# Properties predicted by machine learning for materials that may not exist (not simulated directly)

With ML-DFT-r2SCAN, we obtain for hexagonal Pd₆Sn₂Si (P6̄2m) an avg. Im ε_inter for λ from 800 to 2500 nm of 23.2.
With ML-DFT-r2SCAN, we obtain for tetragonal Ru₆AsGeTe (I4mm) an avg. Im ε_inter for λ from 800 to 2500 nm of 32.5.
Calculations on Y4Ga12Cu2Pd (Amm2) with ML-DFT-r2SCAN yield an avg. Im ε_inter for λ from 800 to 2500 nm of 45.1.
Calculations on monoclinic Ti₈Co₃Al₄ (Cm) with ML-DFT-r2SCAN yield an avg. Im ε_inter for λ from 800 to 2500 nm of 40.3.
With ML-DFT-r2SCAN, we obtain for monoclinic PdPtCo (C2/m) an avg. Im ε_inter for λ from 800 to 2500 nm of 56.1.
With ML-DFT-r2SCAN, we obtain for monoclinic Zn₂SnCu₂S₅ (C2/m) an avg. Im ε_inter for λ from 800 to 2500 nm of 3.5.
With ML-DFT-r2SCAN, we obtain for La2NiPt3Sb4 (P-4m2) an avg. Im ε_inter for λ from 800 to 2500 nm of 30.0.
Calculations on tetragonal Ba₂Ca₂Ni (I4/mmm) with ML-DFT-r2SCAN yield an avg. Im ε_inter for λ from 800 to 2500 nm of 29.9.